Surrogate-model predictions

With surrogate r2SCAN+rVV10, we obtain for CoSn₂(101)/MoP(0001) a work per unit area to separate the interface into two free surfaces of 3.54 J m-2.

Calculations on In(101)/TiSe(101̄0) with surrogate r2SCAN+rVV10 yield a work per unit area to separate the interface into two free surfaces of 0.79 J m-2.

With surrogate r2SCAN+rVV10, we obtain for Ti₂O₃(0001)/NbAs₂(101̄) a work per unit area to separate the interface into two free surfaces of 1.91 J m-2.

With surrogate r2SCAN+rVV10, we obtain for Zr₅Te₄(110)/bcc W(100) a work per unit area to separate the interface into two free surfaces of 2.64 J m-2.

Calculations on CaMg₂Sb₂(0001)/LaLuO₃(001) with surrogate r2SCAN+rVV10 yield a work per unit area to separate the interface into two free surfaces of 1.17 J m-2.

With surrogate r2SCAN+rVV10, we obtain for P63/mmc Cr2AlC(0001) on Pm-3m YbPd(111) a work per unit area to separate the interface into two free surfaces of 3.45 J m-2.

With surrogate r2SCAN+rVV10, we obtain for I4/mmm WSi2(101) on I4/mcm CuAl2(110) a work per unit area to separate the interface into two free surfaces of 2.96 J m-2.

Calculations on ZrSiS(001)/YH₂(110) with surrogate r2SCAN+rVV10 yield a work per unit area to separate the interface into two free surfaces of 1.62 J m-2.

Calculations on F-43m TaRuSb(110) on R-3m RbHoSe2(10-14) with surrogate r2SCAN+rVV10 yield a work per unit area to separate the interface into two free surfaces of 1.03 J m-2.

Calculations on Fm-3m Ag(100) on I41md TaAs(001) with surrogate r2SCAN+rVV10 yield a work per unit area to separate the interface into two free surfaces of 2.75 J m-2.

Calculations on VRh₃(110)/Ni(100) with surrogate r2SCAN+rVV10 yield a work per unit area to separate the interface into two free surfaces of 4.46 J m-2.

Calculations on Ti₃Ge(110)/Co₂FeGa(111) with surrogate r2SCAN+rVV10 yield a work per unit area to separate the interface into two free surfaces of 4.35 J m-2.